Properties predicted by machine learning for possibly hypothetical materials (not calculations):

Calculations on Bi<sub>4</sub>Ga<sub>3</sub>InSe<sub>12</sub> (Pc, No. 7) with ML-r2SCAN and r2SCAN+rVV10 yield an electronic part of the relative permittivity (ε<sub>el</sub>) of 9.5. Calculations on Ba2PtIrO6 (C2/m) with ML-HSE yield an electronic part of the relative permittivity (ε<sub>el</sub>) of 6.39. Calculations on a fluorine vacancy defect (Vac<sub>F</sub>) in Mg<sub>5</sub>Bi<sub>3</sub>O<sub>9</sub>F (Pnma, No. 62) with ML-r2SCAN with HSE06 band edges (remark: further charges may be stable) yield a (0/-1) level relative to the valence band maximum of 3.62 eV. With ML-r2SCAN+rVV10, we obtain for amorphous Al40Si29Ti24Hf7 oxide (remark: a learned potential made the glass) a density of 3.50 g/cm^3.